About these data: all values are estimated by a machine-learned model of the named method and are neither calculated nor measured. Some random noise has been added.

The segregation energy (best interface site versus semiconductor bulk, negative values favour pile-up) obtained with ML-estimated DFT-r2SCAN for the alpha-FeSi2/Si(100) heterointerface hosting one zinc atom in an interstitial position (remark: an idealized interface) is about -2.5 eV.
We report the ML-estimated DFT-r2SCAN segregation energy (dopant energy at the best interface site minus that inside the semiconductor) for one ruthenium atom in an interstitial position at the plane of contact between WSi2 and Ge(110) (remark: an idealized interface) as about -3.2 eV.
For substitutional selenium at the amorphous Ta0.8B0.2O2.3/Si3Ge(001) interface (remark: an idealized interface; a learned potential made the glass), the ML-estimated DFT-r2SCAN interfacial dopant segregation energy is about -1.1 eV.
With exchange and correlation described by ML-estimated DFT-r2SCAN, the interfacial dopant segregation energy for one boron atom in an interstitial position at the alpha-FeSi2/Si(100) interface (remark: an idealized interface) is -3.4 eV.
ML-estimated DFT-r2SCAN | Pt2Sn3 on Si(110) with an interstitial lithium atom at the interface (remark: an idealized interface) | best-site segregation energy (interface minus semiconductor interior) | -1.3 eV
Based on ML-estimated DFT-r2SCAN, the segregation energy (best interface site versus semiconductor bulk, negative values favour pile-up) for one boron atom in an interstitial position where YB12 meets Si(110) (remark: an idealized interface) is estimated at about -2.8 eV.
What does ML-estimated DFT-r2SCAN give for the interface segregation energy (lowest-energy interface site minus semiconductor bulk site) of one hydrogen atom in an interstitial position at the interface of Si(110) with an overlayer of Gd3Si5 (remark: an idealized interface)? -1.3 eV.
Result for a single zirconium interstitial at the interface of NiGa (CsCl type) on Si(111) (remark: an idealized interface), ML-estimated DFT-r2SCAN level, best-site segregation energy: about -2.6 eV.
Note that the ML-estimated DFT-r2SCAN segregation energy per atom (most stable interface position minus a position inside the semiconductor) for an interface between WGe2 and Si(111) containing a single silver interstitial (remark: an idealized interface) is -1.3 eV.
In the case of the chromium interstitial at the interface between Ta3Au (relaxed from COD 1510309) and Si(110) (remark: an idealized interface), the segregation energy (best interface site versus semiconductor bulk, negative values favour pile-up) from ML-estimated DFT-r2SCAN is -3.0 eV.
The value we adopt for the ML-estimated DFT-r2SCAN minimum segregation energy (interface minus semiconductor interior, at the most favourable site) of HfRh3 (relaxed from COD 1537856) on Si(111) with substitutional aluminum on the Si site at the interface (remark: an idealized interface) is about -1.3 eV.
The segregation energy (negative when the best interface site is more stable than a site inside the semiconductor) obtained with ML-estimated DFT-r2SCAN for one cobalt atom in an interstitial position at an interface site in the Y5Si3/Ge(100) stack (remark: an idealized interface) is about -2.40 eV.
Going by ML-estimated DFT-r2SCAN, the interface segregation energy (lowest-energy interface site minus semiconductor bulk site) for one arsenic atom in place of a host Ge atom at the plane of contact between Sb and Ge(100) (remark: an idealized interface) should be -1.23 eV.
For a system consisting of carbon occupying one Ge site at an interface site in the Ca/Ge(100) stack (remark: an idealized interface), the ML-estimated DFT-r2SCAN bulk-to-interface transfer energy (dopant energy at the best interface site minus that in the semiconductor) is -1.6 eV.
This section concerns substitutional arsenic on the Si site at the interface that Si(110) forms with Hf2Au (remark: an idealized interface), whose solute segregation energy (energy with the dopant at its preferred interface site less that with it in the semiconductor) in ML-estimated DFT-r2SCAN is -1.0 eV.
Using ML-estimated DFT-r2SCAN, we find that the segregation energy (final minus initial energy as the dopant leaves the semiconductor interior for the best interface site) for the NbCr2/Si(111) heterointerface hosting a single copper interstitial (remark: an idealized interface) is about -2.20 eV.
